Neither calculated nor measured, every value below is a machine-learned model's estimate of what the named method would find. Some random noise has been added.

We consider the Pb(111)/MgO(110) (rock salt structure) junction incorporating 3/4 ML of O (remark: not checked against measurements), for which the estimated r2SCAN work of separation (relaxed separated slabs minus the joined interface, per unit area, with the impurity on its preferred side) is 0.90 J/m².
The estimated r2SCAN data give the relaxed separation energy per unit area for an overlayer of Zn(0001) on Li2O(110) (antifluorite structure) with N at an areal density of 3.4 nm^-2 at the buried interface (remark: not checked against measurements) as about 1.1 J/m2.
The short answer is that the estimated r2SCAN+rVV10 relaxed work of separation for the Ru(0001)/litharge-type PbO(001) boundary decorated with 0.13 ML of C (remark: this method failed a lab check: a work of adhesion's change between two substrates) is 0.8 J/m².
Q: What is the estimated HSE06 binding energy (neutral pair relative to its separate neutral parts, positive if bound) for an interstitial Ta atom paired with the Zr_i defect at nearest-neighbour distance in SrTiO3 (I4/mcm)? A: 0.33 eV.
